PbSi₂O₆ (P3̄1m, No. 162); ML-hybrid DFT (HSE06); predicted smallest direct gap including spin–orbit coupling (SOC) 2.8 eV
HgBAlTe4 (I-4); ML-hybrid DFT (HSE06); predicted smallest direct gap including spin–orbit coupling (SOC) 1.7 eV
C₁₅H₁₄N₂ (Fdd2, No. 43); ML-r²SCAN+rVV10; predicted smallest direct gap including spin–orbit coupling (SOC) 2.5 eV
K₂HfSb₂S₆ (C2/m, No. 12); ML-hybrid DFT (HSE06); predicted smallest direct gap including spin–orbit coupling (SOC) 2.1 eV